non-crystalline silicon boron yttrium oxynitride (Si$_{0.71}$B$_{0.21}$Y$_{0.08}$O$_{0.655}$N$_{0.8}$)
functional: ML-r2SCAN with HSE06's shift
remark: a learned potential made the glass; this method failed a lab check
estimated Tauc gap: 4.7 eV

Ga$_{2}$HfN$_{3}$ (P$\bar{3}$m1), (10$\bar{1}$0) surface
functional: an ML model of the study of adsorption in HSE06 (starting from r2SCAN's structures)
adsorption energy of CO by HSE06: -0.9 eV

Cd$_{20}$Te$_{6}$Se$_{9}$O$_{5}$ (P$\bar{1}$)
functional: ML-r2SCAN meta-GGA
static permittivity: 14

non-crystalline Te$_{0.48}$Ga$_{0.35}$As$_{0.17}$
functional: ML-r2SCAN with HSE06's shift
remark: a learned potential made the glass; this method failed a lab check
estimated Tauc gap: 0.9 eV